# Estimates from a network trained on simulations for materials that may not exist

When BeZnGa46Fe16 [P2/m, No. 10] is calculated with ML-r²SCAN, the shear modulus is 59 GPa.
We ran ML-HSE06+D3 on lanthanum oxyiodide (LaOI) [P4/nmm, No. 129] and found that its predicted band gap is 4.5 eV.